Within ML-r2SCAN+rVV10 with HSE06 band edges, lanthanum fluoride selenide (10-10) with a lanthanum yttrium oxide (100) overlayer is found to have a valence offset (film less substrate) of -1.42 eV.

As1 Ba1 Cd1 P1 Sr1 (Cmc2<sub>1</sub>) was studied in ML-r2SCAN+rVV10, where its energy of formation equals -1.16 eV per atom.

Within ML-r2SCAN+D3, amorphous Ge19As20Si6Sb32S23 (remark: a learned potential made the glass) is found to have a formation energy of -0.05 eV/atom.

Ag2CuTeSe4 (I-4) was studied in ML-r2SCAN+rVV10, where its estimated band gap equals 0.00 eV.

Co2 H12 La1 Sr3 (Pn-3m) was studied in ML-r²SCAN, where its shear modulus equals 40.7 GPa.

Within ML-r2SCAN with hybrid band edges, amorphous Sc0.5Ti0.5O1.27N0.32 on 4H-SiC (remark: a learned potential made the glass; this method failed a lab check) is found to have an electron barrier of -0.55 eV.

Within ML-r²SCAN, the Ge6 N1 Sc10(10-11) surface (P-31m) is found to have a work function of 3.32 eV.

Cr1 F6 Li1 Mg1 (P-31c) was studied in ML-r2SCAN+U, where its mean electron mass equals 21.1 electron masses.

Within ML-r²SCAN, amorphous Ga74Sn12In7W7 oxide (remark: a learned potential made the glass) is found to have a static dielectric constant of 12.3.

Within ML-r2SCAN with HSE06 band edges, the silicon(001)/dimolybdenum carbide interface (remark: this method failed a lab check) is found to have an electron barrier of 0.48 eV.

Ca3 Ge1 S2 Se2 (R-3m) was studied in ML-r2SCAN+rVV10, where its mean electron mass equals 0.37 electron masses.

amorphous SiO2/HfO2 with an oxide layer of 75% Sc and 25% Y was studied in ML-r²SCAN (remark: a learned potential made the glass; this method failed a lab check; the HfO2 is largely crystalline), where its threshold shift equals -0.188 V.